Surrogate-model predictions

{"compound": "Pmmn TaNi3(010) on P-6m2 MoP(10-11)", "method": "ML-predicted r²SCAN+rVV10", "separation work [J m⁻²]": 4.6}
{"compound": "Co₂FeAl (110)/Ni₃B (010) interface", "method": "ML-predicted r²SCAN+rVV10", "separation work [J m⁻²]": 4.41}
{"compound": "PtSi (011)/MgAl₂Se₄ (0001) interface", "method": "ML-predicted r²SCAN+rVV10", "remark": "this method failed a lab check: work of separation", "separation work [J m⁻²]": 0.33}
{"compound": "P4/mbm Mo3B2(201) on Pm-3m LaPd3(100)", "method": "ML-predicted r²SCAN+rVV10", "separation work [J m⁻²]": 3.76}
{"compound": "interface between Au (111) and CaO (110)", "method": "ML-predicted r²SCAN+rVV10", "remark": "this method failed a lab check: a work of adhesion's change between two substrates", "ideal work of separation (W_sep) [J m⁻²]": 1.12}
{"compound": "Er (0001)/LaRh₂ (111) interface", "method": "ML-predicted r²SCAN+rVV10", "separation work [J m⁻²]": 2.93}
{"compound": "SrPd₂ (110)/Ag (111) interface", "method": "ML-predicted r²SCAN+rVV10", "separation work [J m⁻²]": 2.04}
{"compound": "P-3m1 Nd2O3(0001) on Pnma YCuS2(001)", "method": "ML-predicted r²SCAN+rVV10", "separation work [J m⁻²]": 0.67}